Surrogate-model predictions

[surrogate r²SCAN+rVV10] tetragonal Ca₄As₂O (001) with a rutile RuO₂ (110) overlayer (remark: this method failed a lab check: work of separation): W_sep = 1.55 J/m²
[surrogate r²SCAN+rVV10] cubic BaO (100) with a tetragonal Zr₃Si (100) overlayer (remark: this method failed a lab check: work of separation): W_sep = 1.74 J/m²
[surrogate r²SCAN+rVV10] Fm-3m Al(110) on Pnma PtGe(001): W_sep = 2.21 J/m²
[surrogate r²SCAN+rVV10] Tl (0001)/Sc₂Si₂O₇ (110) (thortveitite structure) (remark: this method failed a lab check: a work of adhesion's change between two substrates): W_sep = 0.4 J/m²